ML estimates for possibly hypothetical materials (not first-principles results):

Within ML-r2SCAN+rVV10, amorphous Ga0.28Se0.41S0.31 (remark: a learned potential made the glass) is found to have a Young modulus of 25 GPa.
amorphous Al62Sb38 oxide was studied in ML-r2SCAN+rVV10 (remark: a learned potential made the glass), where its Young modulus equals 134 GPa.
Within ML-r2SCAN, amorphous Cu0.48Ta0.19N0.33 (remark: a learned potential made the glass; the modulus is about 15% above a fully relaxed glass's) is found to have a Young modulus of 100 GPa.
Within ML-r2SCAN, amorphous Fe56Co32Hf5Zr7 (remark: a learned potential made the glass; the modulus is about 15% above a fully relaxed glass's) is found to have a Young modulus of 142 GPa.
Within ML-r2SCAN+rVV10, amorphous Si0.69Zr0.12Ti0.11B0.08O1.96 (remark: a learned potential made the glass) is found to have a Young modulus of 61 GPa.
Within ML-r2SCAN+rVV10, amorphous Sr0.65N0.35 (mass density 2.952 g cm⁻³) (remark: a learned potential made the glass) is found to have a Young modulus of 63 GPa.
Within ML-r2SCAN+rVV10, amorphous La52In27Al21 oxide (remark: a learned potential made the glass) is found to have a Young modulus of 88 GPa.
amorphous Ta0.75Ti0.14Si0.11O2.38 was studied in ML-r2SCAN+rVV10 (remark: a learned potential made the glass), where its Young modulus equals 90 GPa.
Within ML-r2SCAN+rVV10, amorphous Si0.46Zn0.28B0.26O1.59 (remark: a learned potential made the glass) is found to have a Young modulus of 54 GPa.
amorphous Si0.45Al0.37In0.18O1.72 was studied in ML-r2SCAN+rVV10 (remark: a learned potential made the glass), where its Young modulus equals 92 GPa.
Within ML-r2SCAN, amorphous W0.76Si0.05B0.19 (remark: a learned potential made the glass; the modulus is about 15% above a fully relaxed glass's) is found to have a Young modulus of 255 GPa.
Within ML-r2SCAN+rVV10, amorphous Ge0.07Sb0.63Te0.3 (remark: a learned potential made the glass) is found to have a Young modulus of 27 GPa.
amorphous Bi96Al4 oxide was studied in ML-r2SCAN+rVV10 (remark: a learned potential made the glass), where its Young modulus equals 41 GPa.
amorphous Si61B17Mg15Hf7 oxynitride with 38% N was studied in ML-r2SCAN+rVV10 (remark: a learned potential made the glass), where its Young modulus equals 121 GPa.
amorphous Ge21Ga15S38Te26 was studied in ML-r2SCAN+rVV10 (remark: a learned potential made the glass), where its Young modulus equals 27 GPa.
Within ML-r2SCAN+rVV10, amorphous Y0.3Sb0.66Te0.04 (remark: a learned potential made the glass) is found to have a Young modulus of 47 GPa.
Within ML-r2SCAN+rVV10, amorphous La52Ti48 oxide (remark: a learned potential made the glass) is found to have a Young modulus of 93 GPa.
Within ML-r2SCAN+rVV10, amorphous Hf0.51Zr0.27Ge0.22O2 (remark: a learned potential made the glass) is found to have a Young modulus of 127 GPa.
Within ML-r2SCAN+rVV10, amorphous Si89Zn11 oxynitride with 35% N (remark: a learned potential made the glass) is found to have a Young modulus of 120 GPa.
amorphous Cr0.79Al0.09Si0.03B0.09 was studied in ML-r2SCAN (remark: a learned potential made the glass; the modulus is about 15% above a fully relaxed glass's), where its Young modulus equals 138 GPa.
Within ML-r2SCAN+rVV10, amorphous silicon boron oxynitride (B/(Si+B) = 0.44, N/(N+O) = 0.35) (remark: a learned potential made the glass) is found to have a Young modulus of 87 GPa.
amorphous Pt0.27Si0.61C0.06H0.06 (mass density 2.020 g cm⁻³) was studied in ML-r2SCAN+rVV10 (remark: a learned potential made the glass), where its Young modulus equals 99 GPa.
Within ML-r2SCAN+rVV10, amorphous B36Ti32Ca32 oxide (remark: a learned potential made the glass) is found to have a Young modulus of 74 GPa.
amorphous As0.09Te0.65Se0.26 was studied in ML-r2SCAN+rVV10 (remark: a learned potential made the glass), where its Young modulus equals 18 GPa.
Within ML-r2SCAN+rVV10, amorphous Al0.41Zr0.33Zn0.2Ti0.06O1.59 (remark: a learned potential made the glass) is found to have a Young modulus of 131 GPa.
Within ML-r2SCAN+rVV10, amorphous Si70Mg22B8 oxide (remark: a learned potential made the glass) is found to have a Young modulus of 70 GPa.
Within ML-r2SCAN+rVV10, amorphous La0.79Hf0.21O1.6 (remark: a learned potential made the glass) is found to have a Young modulus of 87 GPa.
amorphous Ag0.14Sb0.29Te0.32Se0.25 was studied in ML-r2SCAN+rVV10 (remark: a learned potential made the glass), where its Young modulus equals 25 GPa.
amorphous Ti0.5La0.5O1.75 was studied in ML-r2SCAN+rVV10 (remark: a learned potential made the glass), where its Young modulus equals 95 GPa.
amorphous Al0.51Hf0.29Zr0.2O1.75 was studied in ML-r2SCAN+rVV10 (remark: a learned potential made the glass), where its Young modulus equals 150 GPa.
Within ML-r2SCAN+rVV10, amorphous Al0.48Ti0.32Hf0.2O1.76 (remark: a learned potential made the glass) is found to have a Young modulus of 146 GPa.
Within ML-r2SCAN+rVV10, amorphous Si0.88W0.12O2.12 (remark: a learned potential made the glass) is found to have a Young modulus of 60 GPa.